ML estimates for known or invented materials (not simulated directly)

When Pr6Bi2AsSe3 in C2/m, monoclinic is calculated with ML-r2SCAN+rVV10 (remark: 4f levels left out), the estimated band gap is 0.00 eV.